ML-r²SCAN gives the (001) surface of Ra2ZnB6O12 [P-1] a specific surface energy of 0.35 J m-2.
ML-r²SCAN predicts that the (130) facet of orthorhombic Sm3Zn2S3 [#63] has a specific surface energy of 0.72 J m-2.